# Values estimated by a neural network for possibly hypothetical materials (not first-principles results)

crystal	symmetry	case	theory	remark	result
CoMn2F10	C2	-	ML-r2SCAN+U	-	me* 3.0 mₑ
RhOClF2(100) slab	Pnma	-	ML-r2SCAN+rVV10	-	ionization energy 7.48 eV
Ge14As32Se15S39 glass	-	-	an ML model of a learned potential	-	density ρ 3.36 g/cc
Cr3CdRbCs3Br12	R-3	-	ML-r2SCAN+rVV10	-	bulk modulus B 24.2 GPa
WNi4–Si(110) interface, with Li segregated at the interface	-	-	ML-DFT (r2SCAN)	-	interfacial energy -0.48 J m⁻²
Mg0.375Cd0.125Zn0.5O/ZnO on Cd0.0625Zn0.9375O(0001)	-	-	ML-HSE06 with spin–orbit coupling	this method failed a lab check	band offset VBM(Mg0.375Cd0.125Zn0.5O) − VBM(ZnO) -0.30 eV
LiUI4Br2	P-1	-	ML-DFT (r2SCAN)	-	high-frequency dielectric constant ε∞ (r2SCAN) 4.60
C2/m CuAl(001) on Pbca PdSe2(001)	-	-	ML-r2SCAN+rVV10 with HSE06 band edges	this method failed a lab check	ΦBn 0.35 eV
NiAl(110) on LaPO4(001) (monazite structure)	-	-	ML-r2SCAN+rVV10 with HSE06 band edges	-	ΦBn 3.03 eV
amorphous Zr59Ba31B10 oxynitride with 50% N	-	-	ML-DFT (r2SCAN)	a learned potential made the glass	low-frequency dielectric constant 20.4
Au(111)/HgIn(11-20) interface	-	-	ML-r2SCAN+rVV10	this method failed a lab check	work of separation 1.74 J m⁻²
NiYCaN	F-43m	-	ML-DFT (r2SCAN)	-	formation energy -0.80 eV atom⁻¹
SiGe (Ge content 93.75%)–Ge heterointerface, strained to Si0.5Ge0.5 (001)	-	-	ML-HSE06 with spin–orbit coupling	this method failed a lab check	band offset CBM(Ge) − CBM(Si0.0625Ge0.9375) 0.01 eV
lanthanum oxide (La2O3)	P-3m1	magnesium at the lanthanum position (Mg_La)	ML-hybrid DFT (HSE06)	further charges may be stable	acceptor ionization energy (0/-) 0.76 eV
CaTi14Ni6Pt2	Pbam	neutral Pt vacancy, Pt-rich	ML-DFT (r2SCAN)	-	formation energy E_f 4.34 eV
PbHf2F11	C222	-	ML-DFT (r2SCAN)	-	me* 3.4 mₑ